# Learned estimates of DFT results for possibly hypothetical materials (not calculations)

[ML-r2SCAN] amorphous Mo0.68Co0.22Ta0.07Ni0.03 (remark: a learned potential made the glass): formation energy = 0.27 eV/atom
[ML-r²SCAN+rVV10] amorphous Al0.5Hf0.21La0.15Si0.14O1.675 (remark: a learned potential made the glass): formation energy = -3.39 eV/atom
[ML-r²SCAN+rVV10] amorphous Si44Al29Hf16P11 oxide (remark: a learned potential made the glass): formation energy = -3.07 eV/atom
[ML-r²SCAN+rVV10] amorphous Si0.65Ba0.15Zr0.14Ti0.06O1.85 (remark: a learned potential made the glass): formation energy = -3.16 eV/atom
[ML-r²SCAN+rVV10] amorphous Zr0.75B0.16H0.09 (mass density 1.916 g cm⁻³) (remark: a learned potential made the glass): formation energy = -0.10 eV/atom
[ML-r²SCAN+rVV10] amorphous Nb0.76Si0.24O2.38 (remark: a learned potential made the glass): formation energy = -2.85 eV/atom
[ML-r²SCAN+rVV10] amorphous C-H-Si (8 at.% H and 5 at.% Si, balance C, mass density 2.895 g cm⁻³) (remark: a learned potential made the glass): formation energy = 0.56 eV/atom
[ML-r²SCAN+rVV10] amorphous Ti0.53Bi0.47O1.765 (remark: a learned potential made the glass): formation energy = -2.49 eV/atom
[ML-r²SCAN+rVV10] amorphous Si0.4Ge0.33W0.27O2.27 (remark: a learned potential made the glass): formation energy = -2.30 eV/atom
[ML-r2SCAN] amorphous W0.81Hf0.19 (remark: a learned potential made the glass): formation energy = 0.34 eV/atom
[ML-r²SCAN+rVV10] amorphous La0.91Al0.09O1.5 (remark: a learned potential made the glass): formation energy = -3.64 eV/atom
[ML-r²SCAN+rVV10] amorphous K54Mg29Ta17 oxide (remark: a learned potential made the glass): formation energy = -2.54 eV/atom